ML estimates for materials that may not exist (not first-principles results).

Task: estimate the ML-r²SCAN+U and HSE06 result for MnCs17N44O4F3 in P63cm.
Answer: electronic polarizability αe 70 Å³ per formula unit

Task: estimate the ML-r²SCAN shifted to the HSE06 gap result for CdSr2As2 in Cmc21.
Answer: n(589 nm) 3.5

Q: What does ML-r²SCAN and r²SCAN+rVV10 give for SrLiAs in P-6m2?
A: The RI is 2.8.

Task: estimate the ML-r²SCAN result for RuCrSe in P21/c.
Answer: specific heat capacity at constant volume cV (T = 298 K) 0.30 kJ/(kg K)